# Values estimated by a neural network for known or invented materials (not calculations)

ML-r²SCAN+rVV10 gives Na2KPSe4 in P-42_1c, #114 a CBM effective mass of 0.56 m_0.